Compound  Symmetry  System  Theory  Remark  Result
Bi2InTe3  No. 10  -  ML-r²SCAN+rVV10  -  G 15.1 GPa
C2/m Ca3V2O8(100) on P63/mmc MoTe2(0001)  -  -  ML-r²SCAN+rVV10 with HSE06 band edges  -  valence band offset of Ca3V2O8 with respect to MoTe2 -2.64 eV
LaTi2Zr2N6  I4/mmm  (411) surface  ML-GGA-PBEsol  -  surface energy per unit area 1.40 J m⁻²
Al0.6875Ga0.3125As0.3125P0.6875/Ge heterojunction, (110) orientation, at the in-plane lattice constant of GaP  -  -  ML-HSE06 + SOC  this method failed a lab check  valence band offset of Al0.6875Ga0.3125As0.3125P0.6875 with respect to Ge -1.52 eV